Crystal  Space group  System  Theory  Result
Ir3Tm5 (211) surface  #130  -  ML-BEEF-vdW, on RPBE's structures  ΔE_ads of O* (DFT, BEEF-vdW) -3.17 eV
BeHf2N3  Immm  (112) surface  ML-RPBE  N adsorption energy (RPBE) 0.10 eV
AsCo4Ga3 (010) surface  #2  -  ML-DFT (r2SCAN)  H adsorption energy (r2SCAN) -0.43 eV
Ce2N2S (100) surface  #204  -  ML-RPBE  N adsorption energy (RPBE) 1.35 eV
Ba3Mg4Si4  Immm  (100) surface  ML-DFT (r2SCAN)  H adsorption energy (r2SCAN) -0.72 eV
CoMnP2 (120) surface  #26  -  an ML model of the study of adsorption in HSE06 (starting from r2SCAN's structures)  HSE06 ΔE_ads(H) -0.38 eV
Be2C2Hg2Sc (0001) surface  #194  -  ML-DFT (r2SCAN)  DFT-r2SCAN CH3 adsorption energy 1.04 eV
YV4Te8  P-6m2  (0001) surface  ML-DFT (r2SCAN)  DFT-r2SCAN CH3 adsorption energy 0.08 eV
Sc5SiN2O2  C2/m  (100) surface  ML-DFT (r2SCAN)  DFT-r2SCAN H2O adsorption energy -1.00 eV
TmAcBi2  I41/amd  (001) surface  an ML model of the study of adsorption in HSE06 (starting from r2SCAN's structures)  HSE06 ΔE_ads(S) -0.81 eV
Ga2Sb (210) surface  #225  -  ML-RPBE  H adsorption energy (RPBE) 0.28 eV
CaLaMg2 (001) surface  #51  -  ML-RPBE  adsorption energy of CO calculated with the RPBE functional -1.48 eV